Zr3Cu on amorphous SiO2 by ML-DFT (r2SCAN) (remark: a learned potential made the glass; this method failed a lab check) => effective metal work function 3.72 eV
Ca2BiScO6 (P21/c), neutral O vacancy, O-rich by ML-DFT (r2SCAN) => energy of formation 2.60 eV
Sr6PbZr(BO3)6 (R-3) by ML-r2SCAN+rVV10 => CBM effective mass 4.1 mₑ
bilayer CrSbS3 by ML-r2SCAN+rVV10 (remark: this method failed a lab check) => energy per unit area required to separate the layers 0.328 J/m²
CaLaC (R3m) by ML-DFT (PBEsol) => predicted E_g 0.00 eV
Na6TiNb2Al3S18 (P2_1) by ML-DFT (r2SCAN) => effective mass of holes 9.1 mₑ
Y2Se3 (R-3m), Zr on Y's site, in the growth that favours it most by ML-r2SCAN+rVV10 with HSE06 band edges (remark: further charges may be stable) => formation energy for E_F in the middle of the band gap -0.13 eV
TiPd4Au4 (I4/mmm) by ML-hybrid DFT (HSE06) => predicted E_g 0.00 eV
BaSr2Tl2FeNi3F21 (P-1) by ML-r2SCAN+U => CBM effective mass 1.40 mₑ
ZnCu2Ni2Ir3O11(111) surface (P2) by ML-DFT (r2SCAN) => surface formation energy 1.45 J/m²
amorphous B48Sb44Zr8 oxynitride with 47% N by ML-DFT (r2SCAN) (remark: a learned potential made the glass) => total dielectric constant (electronic + ionic) 15.1
IrCuB(130) surface (Fdd2) by an ML model of the study of adsorption in HSE06 (starting from r2SCAN's structures) => ΔE_H* (HSE06) -0.74 eV
Ca3Si4 (P6_3/m), temperature: 300 by ML-DFT (r2SCAN) => directionally averaged lattice thermal conductivity κ_l at room temperature for a monoisotopic composition (Peierls–Boltzmann equation, r2SCAN) 3.9 W/m·K
amorphous hafnium magnesium oxynitride (Hf0.96Mg0.04O1.601N0.239) by ML-r2SCAN+rVV10 (remark: a learned potential made the glass) => volumetric mass density 9.55 g cm⁻³
InxAl1−xP (x = 0.3125)/InAs heterojunction, coherently strained to (001)-oriented GaAs by ML-HSE06+SOC (remark: this method failed a lab check) => conduction band discontinuity ΔE_c (positive if higher in InAs) -0.63 eV
Cu(111) on a ThO2(111) substrate by ML-r2SCAN+rVV10 with HSE06 band edges => n-type Schottky barrier height 2.56 eV
amorphous TiO1.71Sb0.19/Ge7Sn by ML-r2SCAN with hybrid band edges (remark: a learned potential made the glass; this method failed a lab check) => conduction-edge offset (Ti1O1.71Sb0.19 relative to Ge7Sn) 1.52 eV
Cs3VTe3S (Pnma) by ML-r2SCAN+rVV10 => effective mass of holes 1.94 mₑ
Nb2AgTe4 (2L) by ML-r2SCAN+rVV10 (remark: this method failed a lab check) => energy per unit area required to separate the layers 0.449 J/m²
LaFeB4(110) surface (Pbam) by ML-DFT (r2SCAN) => DFT-r2SCAN adsorption energy of atomic nitrogen -1.91 eV
film of NbSi2 on c-BN(110) by ML-DFT (r2SCAN) => energy per unit interface area 3.98 J/m²
MgCdTeSe (R3m), Co on Mg's site by ML-r2SCAN+rVV10 with HSE06 band edges (remark: further charges may be stable) => E(0/−1) - E_VBM 1.51 eV
Fd-3m Bi2Ru2O7(100) on P42/mnm SnO2(110) by ML-r2SCAN+rVV10 (remark: this method failed a lab check) => work per unit area to separate the interface into two free surfaces 1.27 J/m²
Hg2TaB2N7 (Cm) by ML-DFT (r2SCAN) => CBM effective mass 0.58 mₑ